Machine-learning estimates, not calculations

crystal, theory, remark, work of separation per unit area [J/m^2]
Os(10-11) [P6_3/mmc] deposited on PdCu3(100) [Pm-3m], surrogate r2SCAN+rVV10, -, 4.75
Cccm SrGa2Te4(010) on P63/mmc TlInS2(0001), surrogate r2SCAN+rVV10, -, 0.71
Ni3Si(110) [Pm-3m] deposited on KF(100) [Fm-3m], surrogate r2SCAN+rVV10, this method failed a lab check: work of separation, 0.5
Mo2C(101) [Pbcn] deposited on TaNi3(010) [Pmmn], surrogate r2SCAN+rVV10, -, 4.57